Estimates, from a fitted model

Each compound, then its ML-estimated energy gap [eV]
Na3Rb2.25Li0.75As2F12 [Ia-3d] is 5.60
In0.05Al0.95P is 2.47
LaSn3Sb3 is 0.05
Ba2NiAg2(SO)2 is 1.39
NaTaS2O7 is 4.24
NaSi3P3 is 2.22
LiMg0.6Zn0.4VO4 is 3.18
Pb0.86Ba0.14TiO3 is 3.54